# Properties predicted by machine learning for real and hypothetical materials (not simulated directly)

ML-HSEsol gives CsMg3Cd4Zn8Se16 (P-42m) an estimated band gap of 0.00 eV.

ML-r²SCAN predicts that the MgZnAlSbN4 (010) surface (Pc) has an ionization potential of 5.21 eV.

ML-r²SCAN gives LiBa2TcH6 (P-3m1) a mean electron effective mass of 1.24 electron masses.

ML-r2SCAN+rVV10 with HSE06 band edges predicts that Fe(110) on LaPO4(010) (monazite structure) has an electron barrier of 3.23 eV.